Estimated by a model fitted to DFT

1. cubic K2Se(110) on α-B6O(01-12): ML-r2SCAN+rVV10 work of separation per unit area 1 J/m²
2. orthorhombic YCuS2(001) on rhombohedral RbErO2(10-14): ML-r2SCAN+rVV10 work of separation per unit area 0.7 J/m²
3. hexagonal BaAgSb(10-10) on cubic Ca3SnO(110): ML-r2SCAN+rVV10 work of separation per unit area 0.8 J/m²
4. Pm-3m HoTl(100) on P63/mmc Re(10-11): ML-r2SCAN+rVV10 work of separation per unit area 3.8 J/m²